These calculated values have been blurred a little, so none is exact.

As for an Al atom occupying a Si lattice site complexed with a F atom occupying a C lattice site in 4H-silicon carbide (#186), the association energy (positive = bound) for neutral defects with approximate hybrid DFT (HSE06) comes out at about 3.9 eV.
Going by approximate hybrid DFT (HSE06), the association energy (positive = bound) for neutral defects for a vacancy of O next to a vacancy of O in alpha-quartz GeO2 (P3121) should be 0.37 eV.
Entry for Ge on Ga's site next to In on Ga's site in wurtzite GaN (P63mc): approximate hybrid DFT (HSE06) association energy (positive = bound) for neutral defects = 0.31 eV.
For reference, the approximate hybrid DFT (HSE06) association energy (positive = bound) for neutral defects for a N atom occupying a Se lattice site complexed with a Ta atom occupying a W lattice site in 2H-tungsten diselenide is 0.79 eV.
The approximate hybrid DFT (HSE06) value of the association energy (positive = bound) for neutral defects for a Be atom occupying a Si lattice site complexed with a Ti atom occupying a Si lattice site in 4H-silicon carbide is 0.44 eV.
Within approximate hybrid DFT (HSE06), the association energy (positive = bound) for neutral defects for interstitial O next to interstitial O in cubic Y2O3 (Ia-3) comes to 0.52 eV.
The value we adopt for the approximate hybrid DFT (HSE06) association energy (positive = bound) for neutral defects of N on O's site next to a vacancy of Y in cubic Y2O3 (Ia-3) is 4.8 eV.
We report the approximate hybrid DFT (HSE06) association energy (positive = bound) for neutral defects for an Al atom occupying a Ga lattice site complexed with an As atom occupying a N lattice site in wurtzite gallium nitride as -0.57 eV.
